Machine-learning estimates for possibly hypothetical materials (not first-principles results).

compound	theory	remark	ΦBn [eV]
MoS2 monolayer/TaN (100)	ML-r2SCAN+rVV10 with HSE06 band edges	this method failed a lab check	0.38
monolayer HfSe2 on Au(100)	ML-r2SCAN+rVV10 with HSE06 band edges	this method failed a lab check	0.27